Neural-network predictions for possibly hypothetical materials (not first-principles results):

ML-r2SCAN+rVV10 gives Cs1 Cu1 Se4 Y2 (space group C2) a r2SCAN-BTE orientationally averaged lattice thermal conductivity at 300 K in the isotopically pure limit of 1.57 W/(m·K). ML-r2SCAN+U gives Ga1 O8 V3 Zn2 (space group R$\bar{3}$) (temperature: 300 K) a k$_L$ (no isotope scattering) of 21.9 W/(m·K). ML-r2SCAN+U predicts that As2 Cr1 K1 O7 (space group P$\bar{1}$) (temperature: 300 K) has a k$_L$ (no isotope scattering) of 1.98 W/(m·K). ML-DFT (r2SCAN) gives Fe7 La7 O24 Sc2 (space group C2/c) (temperature: 300 K) a k$_L$ (no isotope scattering) of 2.82 W/(m·K).